Rough figures, taken from calculations and perturbed at random.

For Mo Σ3(111) with S_i at each of GB sites 1 and 3, approximate HSE06 (Ansatz, on a learned potential's structure, mesh ang: 26) gives the grain boundary segregation energy per defect as -2.63 eV.
In the case of a Σ11(332) GB in Cu with interstitial C (site 1) and substitutional O (open site), the grain boundary segregation energy per defect from approximate r²SCAN is -1.29 eV.
Our approximate r²SCAN (Ansatz, relaxing) estimate of the grain boundary segregation energy per defect for Mo Σ3(112) GB + V_Mo (loose site, 2× cell) is about -0.3 eV.
For W Σ9(114) GB (structure 2) + Cl_i (site 2) + Cl_W (large-volume site), approximate r²SCAN (Ansatz, on a learned potential's structure, grain ang: 15, mesh ang: 24, relaxed ang: 10) gives the grain boundary segregation energy per defect as about -3.1 eV.
The grain boundary segregation energy per defect that approximate r²SCAN (VASP, on a learned potential's structure, cutoff ev: 450, mesh ang: 32) assigns to a Σ3 twist (110) grain boundary in Cu, second form, with S in hole 3 and its tight atom taken out is -0.6 eV.
At the approximate r²SCAN (VASP, on a learned potential's structure, cutoff ev: 450, mesh ang: 32) level, the grain boundary segregation energy per defect for a Σ27(115) copper grain boundary with carbon segregated to interstitial position 1 in a cell 2 times the base size is -0.6 eV.
Based on approximate r²SCAN (Ansatz, on a learned potential's structure, mesh ang: 32), the grain boundary segregation energy per defect for a Σ9(114) Mo grain boundary with the atom at the compressed site removed is estimated at about -3.08 eV.
In the case of the Σ3(111) GB in Mo with interstitial C at site 1 in a 3× supercell, the grain boundary segregation energy per defect from approximate r²SCAN is -2.70 eV.
Property: grain boundary segregation energy per defect; system: the Σ = 11 (113) boundary in rhodium with sulfur segregated to the large-volume substitutional site; approximate r²SCAN value: about -1.03 eV.
The grain boundary segregation energy per defect obtained with approximate r²SCAN (VASP, on a learned potential's structure, cutoff ev: 450, mesh ang: 32) for the S-doped Ir Σ5(210) grain boundary (substitution at the loose site) is about -2.88 eV.
The table lists the approximate LDA (VASP, on a learned potential's structure, mesh ang: 32) grain boundary segregation energy per defect for a (21-30) grain boundary in Ru with S in hole 1 as -2.82 eV.
